Surrogate-model predictions

Si-I, complex formed by a substitutional Pd dopant and a substitutional Sn dopant by ML-hybrid DFT (HSE06) -> complex binding energy for Pd<sub>Si</sub><sup>+</sup> + Sn<sub>Si</sub><sup>0</sup> ⇌ (Pd<sub>Si</sub>-Sn<sub>Si</sub>)<sup>+</sup> (isolated defects minus complex) 0.24 eV
4H-SiC, complex formed by a substitutional Se impurity at the Si site and a Li interstitial defect by ML-hybrid DFT (HSE06) -> complex binding energy for Fermi level at the conduction band minimum (isolated defects minus complex) 1.15 eV
InGaZnO<sub>4</sub> (P2/m), complex formed by a substitutional K impurity at the Zn site and a Zn-on-Ga antisite defect, chemically ordered alloy by surrogate hybrid DFT (HSE06) (remark: shallow levels aren't counted) -> (+/0) level relative to the valence band maximum 0.43 eV
monoclinic HfO2 (P21/c), Be on Hf's site next to S on O's site by ML-hybrid DFT (HSE06) -> complex binding energy for Fermi level at the host's own trapped hole's level (isolated defects minus complex) 3.61 eV
alpha-Al<sub>2</sub>O<sub>3</sub>, complex formed by a substitutional Be impurity at the Al site and a substitutional Zn impurity at the Al site by ML-predicted hybrid DFT (HSE06) (remark: shallow levels aren't counted) -> (-/2-) level relative to the valence band maximum 1.85 eV
monoclinic ZrO2 (P21/c), Ba on Zr's site next to Si on O's site by ML-estimated hybrid DFT (HSE06) -> complex binding energy for Ba<sub>Zr</sub><sup>2-</sup> + Si<sub>O</sub><sup>2+</sup> ⇌ (Ba<sub>Zr</sub>-Si<sub>O</sub>)<sup>0</sup> (isolated defects minus complex) 2.1 eV
HfZrO<sub>4</sub> (Pc), complex formed by a substitutional Re impurity at the Hf site and an O interstitial, chemically ordered alloy by surrogate hybrid DFT (HSE06) -> complex binding energy for Re<sub>Hf</sub><sup>3+</sup> + O<sub>i</sub><sup>2-</sup> ⇌ (Re<sub>Hf</sub>-O<sub>i</sub>)<sup>+</sup> (isolated defects minus complex) 1.47 eV
wurtzite GaN, diffusion of Ga-site W via Ga vacancies, net charge 0 by ML-predicted DFT (r2SCAN) -> migration barrier 2.92 eV
HfSiO<sub>4</sub> (I4<sub>1</sub>/amd), complex formed by a substitutional As impurity at the Hf site and a substitutional Mn impurity at the Hf site by surrogate hybrid DFT (HSE06) (remark: shallow levels aren't counted) -> (0/-) level's depth below the conduction band minimum 3.84 eV
α-quartz SiO<sub>2</sub> (P3<sub>2</sub>21), complex formed by an O-on-Si antisite defect and a Na interstitial defect by estimated hybrid DFT (HSE06) -> complex binding energy for O<sub>Si</sub><sup>0</sup> + Na<sub>i</sub><sup>+</sup> ⇌ (O<sub>Si</sub>-Na<sub>i</sub>)<sup>+</sup> (isolated defects minus complex) 1 eV
zinc-blende ZnS, diffusion of Zn-site Hf via Zn vacancies, singly negative by surrogate DFT (r2SCAN) -> migration barrier 1.63 eV
hexagonal BN, complex formed by a substitutional O impurity at the N site and a substitutional Ti impurity at the B site by ML-predicted hybrid DFT (HSE06) -> complex binding energy for Fermi level at the valence band maximum (isolated defects minus complex) -0.59 eV
alpha-SnO, complex formed by a substitutional Hf impurity at the Sn site and a substitutional Si impurity at the Sn site by estimated hybrid DFT (HSE06) -> complex binding energy for Hf<sub>Sn</sub><sup>0</sup> + Si<sub>Sn</sub><sup>0</sup> ⇌ (Hf<sub>Sn</sub>-Si<sub>Sn</sub>)<sup>0</sup> (isolated defects minus complex) 0.1 eV
rutile TiO<sub>2</sub>, complex formed by a substitutional B impurity at the Ti site and a N interstitial defect by ML-hybrid DFT (HSE06) -> complex binding energy for Fermi level in the middle of the gap (isolated defects minus complex) 1.15 eV
cubic GaP, complex formed by a substitutional Mg impurity at the Ga site and a C interstitial defect by ML-estimated hybrid DFT (HSE06) -> complex binding energy for neutral defects (isolated defects minus complex) 1.48 eV